{"formula": "AlCu2InS4", "sg": "I-42m", "case": "Mg dopant on a Cu site (Mg_{Cu})", "xc": "ML-HSE06 hybrid DFT", "remark": "further charges may be stable", "(+/0) CTL above the VBM [eV]": 1.70}
{"formula": "SrS", "sg": "Fm-3m", "case": "Ga on S's site", "xc": "ML-DD-RSH-CAM", "remark": "further charges may be stable", "(+/0) CTL above the VBM [eV]": 2.22}
{"formula": "vanadium pentoxide", "sg": "P2_1/m", "case": "F dopant on an O site (F_{O})", "xc": "ML-DD-RSH-CAM", "remark": "further charges may be stable", "(+/0) CTL above the VBM [eV]": 2.07}
{"formula": "columbite-type calcium metaniobate", "case": "Nb on the Ca site (Nb_{Ca})", "xc": "ML-DD-RSH-CAM", "remark": "further charges may be stable", "(+/0) CTL above the VBM [eV]": 5.15}
{"formula": "Ho3PrS6", "sg": "P2_1/m", "case": "Ce dopant on a Ho site (Ce_{Ho})", "xc": "ML-r²SCAN with HSE06 band edges", "remark": "further charges may be stable; 4f levels left out", "(+/0) CTL above the VBM [eV]": 0.96}
{"formula": "MgZnO2", "sg": "Pmc21", "case": "Al on Zn's site", "xc": "ML-r²SCAN with HSE06 band edges", "remark": "further charges may be stable", "(+/0) CTL above the VBM [eV]": 3.79}
{"formula": "silver indium disulfide (AgInS2)", "sg": "Pna2_1", "case": "silver-site terbium", "xc": "ML-r²SCAN with HSE06 band edges", "remark": "further charges may be stable; 4f levels left out", "(+/0) CTL above the VBM [eV]": 1.57}
{"formula": "AgInGeTe4", "sg": "I-4", "case": "Sr on Ag's site", "xc": "ML-HSE06 hybrid DFT", "remark": "further charges may be stable", "(+/0) CTL above the VBM [eV]": 1.24}
{"formula": "potassium pertechnetate", "sg": "I4_1/a", "case": "N dopant on an O site (N_{O})", "xc": "ML-HSE06 hybrid DFT", "remark": "further charges may be stable", "(+/0) CTL above the VBM [eV]": 2.26}
{"formula": "lanthanum tetraphosphate", "sg": "C2/c", "case": "interstitial O (O_{i})", "xc": "ML-HSE06 hybrid DFT", "remark": "further charges may be stable", "(+/0) CTL above the VBM [eV]": 1.60}
{"formula": "sodium carbonate", "sg": "C2/c", "case": "interstitial Na (Na_{i})", "xc": "ML-HSE06 hybrid DFT", "remark": "further charges may be stable", "(+/0) CTL above the VBM [eV]": 5.31}
{"formula": "Au2O11Se4", "sg": "C2/c", "case": "interstitial H atom (H_{i})", "xc": "ML-HSE06 hybrid DFT", "remark": "further charges may be stable", "(+/0) CTL above the VBM [eV]": 2.15}
{"formula": "ordered Na0.8Li1.2CuO2", "sg": "No. 139", "case": "copper-site dysprosium", "xc": "ML-DD-RSH-CAM", "remark": "further charges may be stable; 4f levels left out", "(+/0) CTL above the VBM [eV]": 2.97}
{"formula": "MgF2", "sg": "Fm-3m", "case": "interstitial Mg", "xc": "ML-DD-RSH-CAM", "remark": "further charges may be stable", "(+/0) CTL above the VBM [eV]": 8.97}
{"formula": "cesium hydroxide", "sg": "Pnma", "case": "Cl dopant on an O site (Cl_{O})", "xc": "ML-HSE06 hybrid DFT", "remark": "further charges may be stable", "(+/0) CTL above the VBM [eV]": 4.57}
{"formula": "O4PbZr", "sg": "I4_1/a", "case": "Cr dopant on a Pb site (Cr_{Pb})", "xc": "ML-HSE06 hybrid DFT", "remark": "further charges may be stable", "(+/0) CTL above the VBM [eV]": 1.64}
{"formula": "Be3CaCd12Hg4Se20", "sg": "Cm", "case": "interstitial Be (Be_{i})", "xc": "ML-r²SCAN+rVV10 with HSE06 band edges", "remark": "further charges may be stable", "(+/0) CTL above the VBM [eV]": 1.47}
{"formula": "manganese selenide", "sg": "F-43m", "case": "Se-site vacancy (V_{Se})", "xc": "ML-HSE06 hybrid DFT", "remark": "further charges may be stable", "(+/0) CTL above the VBM [eV]": 1.29}
{"formula": "BaLu2O4", "sg": "Pnma", "case": "F dopant on an O site (F_{O})", "xc": "ML-r²SCAN with HSE06 band edges", "remark": "further charges may be stable", "(+/0) CTL above the VBM [eV]": 4.73}
{"formula": "C6H12O2", "sg": "P-1", "case": "H-site vacancy (V_{H})", "xc": "ML-r²SCAN+rVV10 with HSE06 band edges", "remark": "further charges may be stable", "(+/0) CTL above the VBM [eV]": 1.82}
{"formula": "Al2Sn(BO3)2F2", "sg": "I41/amd", "case": "Se on B's site", "xc": "ML-r²SCAN with HSE06 band edges", "remark": "further charges may be stable", "(+/0) CTL above the VBM [eV]": 2.11}
{"formula": "rubidium antimonide", "sg": "P6_3/mmc", "case": "Ba dopant on a Rb site (Ba_{Rb})", "xc": "ML-HSE06 hybrid DFT", "remark": "further charges may be stable", "(+/0) CTL above the VBM [eV]": 0.60}
{"formula": "CHfMg2N4", "sg": "P-3m1", "case": "interstitial C (C_{i})", "xc": "ML-HSE06 hybrid DFT", "remark": "further charges may be stable", "(+/0) CTL above the VBM [eV]": 1.68}
{"formula": "Ag2AlInO4", "sg": "R-3m", "case": "Al-site vacancy (V_{Al})", "xc": "ML-DD-RSH-CAM", "remark": "further charges may be stable", "(+/0) CTL above the VBM [eV]": 0.89}